Crystal  Symmetry  System  Method  Remark  Transition level above valence band (0/-1) [eV]
HoSc2In3Se6  C2/m  point defect N_Se  ML-r2SCAN+rVV10 with HSE06 band edges  further charges may be stable; 4f levels left out  0.00
ordered CuSn0.5Si0.5Te1.5S0.5  Cm  point defect V_S  ML-DD-RSH-CAM  further charges may be stable  0.58
dibarium magnesium disilicate  C2/c  point defect Nb_Si  ML-HSE06  further charges may be stable  5.45
Al2GeSe  I-42d  point defect Mn_Al  ML-HSE06  further charges may be stable  0.77
CsHoZnTe3  Cmcm  point defect Ta_Ho  ML-r2SCAN+rVV10 with HSE06 band edges  further charges may be stable; 4f levels left out  1.80
CaSO4  P6222  I on O's site  ML-r2SCAN with HSE06 band edges  further charges may be stable  4.24
CdSb2  Pna21  Cd vacancy  ML-r2SCAN with HSE06 band edges  further charges may be stable  0.11
CuCdGaS3  Cm  point defect Li_Cd  ML-r2SCAN with HSE06 band edges  further charges may be stable  0.14
CaY2ZrO6  R3  point defect Al_Zr  ML-r2SCAN with HSE06 band edges  further charges may be stable  1.53
SrNd2PtO5  P4/mbm  point defect N_O  ML-r2SCAN with HSE06 band edges  further charges may be stable; 4f levels left out  1.49
PbTi3O7  P21/m  point defect H_i  ML-DD-RSH-CAM  further charges may be stable  3.78
magnesium metagermanate  C2/c  point defect As_Ge  ML-r2SCAN with HSE06 band edges  further charges may be stable  3.64